Every entry in this file is a machine-learned estimate of what the listed functional would return, not a calculated or measured result. Some random noise has been added.

Estimated binding energy Eb (neutral pair from neutral constituents, energy cost of separating the pair) for Ni on Zn's site next to interstitial Cr in ZnTe (F-43m) (estimated HSE06): 1.5 eV.
For a defect pair of an Al-for-Zn substitution and a Ta interstitial defect in B4 zinc monoxide, the estimated HSE06 pair binding energy (isolated defects minus complex) for neutral pair from neutral constituents is about -0.14 eV.
For an As–Na defect pair (As_Se–Na_i) in zinc-blende ZnSe, the estimated HSE06 binding energy of the complex for neutral defects (positive = bound) is 2.5 eV.
If you need the binding energy (positive if they attract) (between neutral defects) for C on Ga's site next to Te on Sb's site in zinc-blende GaSb (F-43m), estimated HSE06 gives about 0.42 eV.
For substitutional Bi on the Mo site with the Sb_Mo substitutional defect as its nearest neighbour in ML MoTe₂, estimated HSE06 gives the pair binding energy (energy of the isolated neutral defects minus that of the neutral pair) as 0.81 eV.
The binding energy (positive if they attract) (between neutral defects) for C on In's site next to Y on In's site in bixbyite In2O3 (Ia-3), according to estimated HSE06, is about 0.5 eV.
System: Fe on B's site next to interstitial N in h-BN (P63/mmc); functional: estimated HSE06; binding energy (> 0 is attractive) for neutral defects: about 1.38 eV.
For a system consisting of the vacancy–Si complex (Va_La–Si_O) in rhombohedral lanthanum aluminate, the estimated HSE06 E_bind (positive means attraction) for neutral defects is about 6.2 eV.
Note on strontium incorporated on the boron sublattice complexed with a chlorine interstitial in h-boron nitride: binding energy (neutral pair from neutral constituents, isolated defects minus complex) with estimated HSE06 is 1.5 eV.
For interstitial Ag next to interstitial Sc in cubic Sc2O3 (Ia-3), the binding energy for neutral defects (positive = bound) expected from estimated HSE06 is about -0.1 eV.
Turning to a pair made of a zinc-on-boron substitution and a carbon-on-nitrogen substitution in BN (F$\bar{4}$3m), the estimated HSE06 Eb for neutral defects (positive = bound) amounts to about 0.7 eV.
Next is a nearest-neighbor Bi_In–Ag_i pair in bixbyite In2O3, where estimated HSE06 puts the binding energy (positive if they attract) (between neutral defects) at 0.6 eV.
If estimated HSE06 is used for a defect pair of a fluorine interstitial and a chromium interstitial (F$_{i}$–Cr$_{i}$) in bixbyite indium oxide, the resulting binding energy (positive if they attract) (between neutral defects) is 3.90 eV.
The estimated HSE06 value of the pairing energy (positive if bound) for neutral pair from neutral constituents for the complex formed by an Al atom occupying a Ga lattice site and a Nb atom occupying an In lattice site in CuAu-type InGaAs2 (compositionally ordered alloy) is 0.74 eV.
In the case of interstitial Al next to interstitial Mn in beta-Si3N4 (P63/m), the pairing energy (neutral defects, energy released on pairing) from estimated HSE06 is 1.8 eV.
